Values estimated by a neural network for possibly hypothetical materials

compound & symmetry & case & theory & work function [eV] \\
\hline
FeRh$_2$Sn & P4$_2$/mmc & (101) surface & ML-r2SCAN & 4.36 \\
Ga$_9$ZnZr$_2$ & P4/mmm & (001) surface & ML-r2SCAN & 4.31 \\
GaGeTi$_4$ & Pmma & (001) surface & ML-LDA & 4.40 \\
InPuSn & Pnma & (010) surface & ML-r2SCAN & 3.83 \\
NdNi2Sn2 & P4/nmm, #129 & (0 0 1) surface plane & ML-PBEsol & 3.78 \\
IrPaSi & F$\bar{4}$3m & (100) surface & ML-r2SCAN & 3.68 \\
RhSn$_2$Sr$_2$ & C2/m & (010) surface & ML-r2SCAN & 3.28 \\
Sr3CuSn2Si3 & Cmcm & (302) surface & ML-r2SCAN & 3.49 \\
AgPt$_2$Tb & Pnma & (211) surface & ML-r2SCAN & 4.09 \\
In$_2$La$_5$Rh & Pbam & (010) surface & ML-r2SCAN & 2.85 \\
La$_6$Mg$_{23}$S & Fm$\bar{3}$m & (210) surface & ML-r2SCAN & 3.34 \\
Au$_3$Pt$_4$Rh & P4/mmm & (210) surface & ML-r2SCAN & 5.30 \\
BaGa$_2$Ge$_2$ & I4/mmm & (001) surface & ML-r2SCAN & 1.81 \\
Ge3S & P4/mmm & (101) surface & ML-r²SCAN+rVV10 & 4.71 \\
GaIn$_2$Mg & Fm$\bar{3}$m & (210) surface & ML-r2SCAN & 3.93 \\
NaRhY$_2$ & Cmcm & (112) surface & ML-r2SCAN & 2.86 \\